# A fitted model's guesses for possibly hypothetical materials (not first-principles results)

With ML-r2SCAN+rVV10, we obtain for cubic Cs2YCuCl6 (space group Fm-3m) a density of states effective mass for electrons of 2.9 mₑ.
Calculations on monoclinic GdHAs4O12 (space group P2_1/c) with ML-r2SCAN yield a density of states effective mass for electrons of 0.47 mₑ.
Calculations on orthorhombic Sr9AlGe2BiTe8 (space group Cmc2_1) with ML-r2SCAN+rVV10 yield a density of states effective mass for electrons of 0.71 mₑ.
Calculations on SrCuCeTeSe2 (space group Cmcm) with ML-r2SCAN+rVV10 yield a density of states effective mass for electrons of 1.42 mₑ.
With ML-r2SCAN+rVV10, we obtain for trigonal Rb2NaLiTi2Cl12 (space group P312) a density of states effective mass for electrons of 16.4 mₑ.
With ML-r2SCAN+rVV10, we obtain for triclinic C17H9F4As (space group P-1) a density of states effective mass for electrons of 5.4 mₑ.
Calculations on monoclinic C15H11BY2N2 (space group C2/c) with ML-r2SCAN+rVV10 yield a density of states effective mass for electrons of 3.8 mₑ.
With ML-r2SCAN, we obtain for monoclinic SrTiGeO5 (space group C2/c) a density of states effective mass for electrons of 2.19 mₑ.
With ML-r2SCAN+U, we obtain for triclinic CeLu4O6(OH)2Cl (space group P1) a density of states effective mass for electrons of 13.4 mₑ.
Calculations on orthorhombic trifluorophosphine oxide (space group Cmcm) with ML-r2SCAN+rVV10 yield a density of states effective mass for electrons of 0.66 mₑ.
Calculations on monoclinic K2Al2O(AsO4)2 (space group Cc) with ML-r2SCAN yield a density of states effective mass for electrons of 0.52 mₑ.
Calculations on tetragonal Tl2Ag2SnS4 (space group P4_2/mcm) with ML-r2SCAN yield a density of states effective mass for electrons of 0.41 mₑ.
Calculations on monoclinic N13H22O (space group P2_1) with ML-r2SCAN+rVV10 yield a density of states effective mass for electrons of 6.6 mₑ.
With ML-r2SCAN+rVV10, we obtain for rhombohedral SrIn2Te2Br10 (space group R3) a density of states effective mass for electrons of 4.3 mₑ.
Calculations on PbCa2HfO6 (space group R3) with ML-r2SCAN yield a density of states effective mass for electrons of 0.72 mₑ.
Calculations on Fr3Ac(AsO4)2 (space group P-3m1) with ML-r2SCAN yield a density of states effective mass for electrons of 0.40 mₑ.